Q: What does ML-HSE06 + spin-orbit coupling give for InP/In<sub>0.9375</sub>Ga<sub>0.0625</sub>As<sub>0.5</sub>P<sub>0.5</sub>, coherently strained to (110)-oriented ZnSe<sub>0.1875</sub>Te<sub>0.8125</sub> (remark: this method failed a lab check)?
A: The hole barrier from the first layer into the second is -0.20 eV.